Estimates for ideal, clean interfaces

We ran ML-predicted r²SCAN+rVV10 on Pm-3m TbHg(111) on R-3 ZnTiO3(0001) (remark: this method failed a lab check: work of separation) and found that its work of interfacial separation is 2.81 J/m2.
We ran ML-predicted r²SCAN+rVV10 on the orthorhombic SrY$_2$O$_4$(100)/cubic Ge(111) interface and found that its work of interfacial separation is 1.07 J/m2.
We ran ML-predicted r²SCAN+rVV10 on the cubic Ni$_3$Si(110)/orthorhombic CaTi$_2$O$_4$(001) interface and found that its work of interfacial separation is 2.37 J/m2.
When the tetragonal WB(112)/cubic KCl(100) interface is calculated with ML-predicted r²SCAN+rVV10 (remark: this method failed a lab check: work of separation), the work of interfacial separation is 0.6 J/m2.
We ran ML-predicted r²SCAN+rVV10 on the rhombohedral BaSiF$_6$(11-20)/rhombohedral CrGeTe$_3$(0001) interface and found that its work of interfacial separation is 0.24 J/m2.
We ran ML-predicted r²SCAN+rVV10 on the orthorhombic BaMgF$_4$(010)/tetragonal SrHBr(001) interface and found that its work of interfacial separation is 0.4 J/m2.
When the hexagonal WC(10-11)/cubic DyH$_2$(110) interface is calculated with ML-predicted r²SCAN+rVV10, the work of interfacial separation is 2.65 J/m2.
We ran ML-predicted r²SCAN+rVV10 on the cubic Bi$_2$Ru$_2$O$_7$(110)/cubic BeSe(110) interface (remark: this method failed a lab check: work of separation) and found that its work of interfacial separation is 1.7 J/m2.
When the cubic SrMnO$_3$(111)/rhombohedral GaGeTe(0001) interface is calculated with ML-predicted r²SCAN+rVV10, the work of interfacial separation is 0.52 J/m2.
When the tetragonal NbRu(101)/hexagonal TaSi$_2$(10-11) interface is calculated with ML-predicted r²SCAN+rVV10, the work of interfacial separation is 4.3 J/m2.
When the hexagonal Pt$_2$Si$_3$(0001)/cubic Ag(100) interface is calculated with ML-predicted r²SCAN+rVV10, the work of interfacial separation is 1.92 J/m2.
When the cubic Co(100)/rhombohedral SnSb$_2$Te$_4$(0001) interface is calculated with ML-predicted r²SCAN+rVV10 (remark: this method failed a lab check: work of separation), the work of interfacial separation is 1.91 J/m2.
We ran ML-predicted r²SCAN+rVV10 on the orthorhombic PtGe$_2$(010)/orthorhombic Sb$_2$Se$_3$(101) interface (remark: this method failed a lab check: work of separation) and found that its work of interfacial separation is 0.7 J/m2.
When the cubic AlP(110)/cubic LiZnP(110) interface is calculated with ML-predicted r²SCAN+rVV10, the work of interfacial separation is 1.84 J/m2.
We ran ML-predicted r²SCAN+rVV10 on a film of CuPd(110) on Ta-ended TaN(0001) (tungsten carbide type) (remark: this method has passed no lab check, and failed one on pairs that react) and found that its work of separation (WoS) is 5 J/m2.
When the cubic NdTe(100)/cubic RuTe$_2$(100) interface is calculated with ML-predicted r²SCAN+rVV10 (remark: this method failed a lab check: work of separation), the work of interfacial separation is 1.16 J/m2.
We ran ML-predicted r²SCAN+rVV10 on P-6m2 MoP(10-11) on Pnma ThSe2(101) (remark: this method failed a lab check: work of separation) and found that its work of interfacial separation is 1.61 J/m2.
We ran ML-predicted r²SCAN+rVV10 on the tetragonal ZrSiS(001)/cubic LiTl(110) interface and found that its work of interfacial separation is 0.79 J/m2.
When Fm-3m Ni(110) on Pm-3m TmMg(100) is calculated with ML-predicted r²SCAN+rVV10, the work of interfacial separation is 3.88 J/m2.
When P-6m2 NbN(10-11) on P63/mmc Mg(10-11) is calculated with ML-predicted r²SCAN+rVV10, the work of interfacial separation is 2.22 J/m2.
When the rhombohedral RhF$_3$(01-12)/rhombohedral ZnSnF$_6$(01-12) interface is calculated with ML-predicted r²SCAN+rVV10, the work of interfacial separation is 1.63 J/m2.
When the cubic Nb$_3$Sn(100)/cubic LaPd$_3$(100) interface is calculated with ML-predicted r²SCAN+rVV10, the work of interfacial separation is 4.15 J/m2.
We ran ML-predicted r²SCAN+rVV10 on a fcc Co(111)/rhombohedral BaSnF6(11-20) junction (remark: this method failed a lab check: work of separation) and found that its work of interfacial separation is 0.37 J/m2.
When the orthorhombic ZrO$_2$(100)/orthorhombic Ca$_2$Si(011) interface is calculated with ML-predicted r²SCAN+rVV10, the work of interfacial separation is 1.29 J/m2.
We ran ML-predicted r²SCAN+rVV10 on the cubic HoTl(111)/hexagonal TaB$_2$(0001) interface and found that its work of interfacial separation is 3.53 J/m2.
We ran ML-predicted r²SCAN+rVV10 on Cmmm Ta5B6(010) on Fm-3m ZrC(100) and found that its work of interfacial separation is 3.53 J/m2.
When Pa-3 PtP2(100) on I-42m Zr3GeO8(001) is calculated with ML-predicted r²SCAN+rVV10, the work of interfacial separation is 1.2 J/m2.
We ran ML-predicted r²SCAN+rVV10 on Fm-3m CsH(100) on Pm-3m CsPbCl3(100) and found that its work of interfacial separation is 0.4 J/m2.
We ran ML-predicted r²SCAN+rVV10 on the cubic YNi$_2$(111)/rhombohedral MoS$_2$(0001) interface (remark: this method failed a lab check: work of separation) and found that its work of interfacial separation is 1.84 J/m2.
When the cubic Rh(110)/tetragonal HgCdTe$_2$(112) [zincblende (110)] interface is calculated with ML-predicted r²SCAN+rVV10 (remark: this method failed a lab check: work of separation), the work of interfacial separation is 2.4 J/m2.
When a film of Ba(110) on scheelite-structured HfGeO$_4$(001) is calculated with ML-predicted r²SCAN+rVV10 (remark: this method failed a lab check: a work of adhesion's change between two substrates), the work of separation (WoS) is 2.53 J/m2.
When the orthorhombic SrNbO$_3$(100)/cubic RhSi(110) interface is calculated with ML-predicted r²SCAN+rVV10, the work of interfacial separation is 2.27 J/m2.